Estimates from a network trained on simulations for known or invented materials (not first-principles results)

OsAl₂ (001) covered by RbSmS₂ (0001) / ML-r2SCAN+rVV10 (remark: this method failed a lab check) / W_sep 0.18 J/m^2
Pt₂Pd₂Hg₃InNb in P4̄m2, tetragonal / ML-r2SCAN+rVV10 / shear modulus μ 31.5 GPa
HfTiB3 in Cmcm / ML-r2SCAN / ρ(300 K) 10.8 μΩ·cm
Rh₂PtMgO₆ in Cmmm, orthorhombic, V(Mg) migration, path: the easiest / ML-r2SCAN on a learned potential's paths / barrier height for migration 1.31 eV
Ba₆P₃N in R3̄, rhombohedral / ML-r2SCAN and r2SCAN+rVV10 / clamped-ion dielectric permittivity ε(∞) 6.54
TaSn2 in Cmce / ML-r2SCAN / ħω_p 3.36 eV
SiBiSe₄ in C2/m, monoclinic / ML-r2SCAN+rVV10 / estimated band-gap energy 0.00 eV
Hf4CoPdP2 in Pm / ML-r2SCAN / ħω_p 2.63 eV
junction between In₀.₈₇₅Ga₀.₁₂₅P and In₀.₈₇₅Al₀.₀₆₂₅Ga₀.₀₆₂₅As (substrate: GaAs(001)) / ML-HSE06 + SOC (remark: this method failed a lab check) / conduction-band offset (second layer minus the first layer) -0.39 eV
In12Cu4Sn3Pd in P-6m2 / ML-r2SCAN / ħω_p 5.60 eV
scandium digermanide (021) on top of aluminum phosphide (100) / ML-r2SCAN+rVV10 with HSE06 band edges (remark: this method failed a lab check) / n-type Schottky barrier 0.86 eV
Cu₃Au (111)/sodium chloride (110) interface / ML-r2SCAN+rVV10 with HSE06 band edges / n-type Schottky barrier 2.94 eV
Np₃Y₇PBr₂₁ in P1̄, triclinic / ML-r2SCAN+rVV10 / conduction-band effective mass 6.1 m₀
CaAuMo in Imma, (010) surface / ML-PBEsol / E_surf 1.34 J/m^2
Te-doped Rh at 600 K / ML-r2SCAN / free energy change per solute atom on segregation from the bulk to grain boundaries -0.92 eV
amorphous Si32Ba31Zr21Ca16 oxide / ML-r2SCAN+rVV10 (remark: a learned potential made the glass) / density 4.25 g/cm^3
amorphous As₂₇Si₁₇Ge₁₁S₄₅ / ML-r2SCAN+D3 (remark: a learned potential made the glass) / estimated band gap (tail states excluded) 1.97 eV
Al₂YNa₂K₄Ge₂S₁₂ in P1, triclinic, at 300 K / ML-r2SCAN / κ_lat without phonon-isotope scattering 0.52 W m-1 K-1
Tl₂YPrK₂Br₁₀ in P1̄, triclinic / ML-r2SCAN+rVV10 / conduction-band effective mass 3.0 m₀
LaTlO₃ in P6₃cm, hexagonal / ML-r2SCAN (remark: without LO-TO splitting) / top zone-centre optical mode 571 1/cm
junction between β-Al₀.₅Ga₁.₅O₃ and β-AlIn₀.₅Ga₀.₅O₃ (substrate: β-Al₁.₅Ga₀.₅O₃(010)) / an ML model of a dielectric-dependent hybrid + SOC (remark: this method failed a lab check) / conduction-band offset (second layer minus the first layer) -0.62 eV
Zr2NbIn in P4/mmm / ML-PBEsol / estimated band-gap energy 0.00 eV
GaHf4N3 in P63/mmc, (10-12) surface / ML-PBEsol / work function Φ 3.29 eV
NbEuNaCsO₅ in P4/nmm, tetragonal, at 300 K / ML-r2SCAN / κ_lat without phonon-isotope scattering 2.98 W m-1 K-1
Nb₂SiAs in P6₃/mmc, hexagonal / ML-r2SCAN / estimated band-gap energy 0.00 eV
NiHo₆Se₅ (100) in C2/m, monoclinic / ML-r2SCAN / meta-GGA (r2SCAN) adsorption energy for *F -2.79 eV
C₁₀H₁₃N₃O₆ in P1, triclinic / ML-r2SCAN / estimated band-gap energy 3.08 eV
CrCaCsF₆ in Imma, orthorhombic / ML-r2SCAN+U / conduction-band effective mass 2.24 m₀
GaLaF₆ in R3̄m, rhombohedral / ML-r2SCAN / conduction-band effective mass 12.8 m₀
Au₆Co₂MnSc₈Ca in Immm, orthorhombic / ML-r2SCAN / ħω_p 2.90 eV
hexagonal cadmium sulfide (0001)A/silicon (100) stack, lattice match 4 / ML-r2SCAN+rVV10 with HSE06 band edges / valence-band offset (film minus the substrate) -1.23 eV
amorphous 47.5SiO₂–25.4SnO₂–10.5Ga₂O₃–16.6WO₃ (mol%) / ML-r2SCAN+rVV10 (remark: a learned potential made the glass) / Young's modulus (Y) 63 GPa